| Compound | Method | Barrier height ΦBn [eV] |
|---|---|---|
| Os(0001) on InTaO4(−111) (wolframite structure) | ML-r2SCAN+rVV10 with HSE06 band edges | 2.20 |
| Sb(0001) on YF3(010) (β-YF3 structure) | ML-r2SCAN+rVV10 with HSE06 band edges | 3.97 |
| Pd (001)/Mg-terminated KMgF3 (001) interface | ML-r2SCAN+rVV10 with HSE06 band edges | 5.11 |
| Ir(001) on Si3N4(0001) (α-silicon nitride structure) | ML-r2SCAN+rVV10 with HSE06 band edges | 4.29 |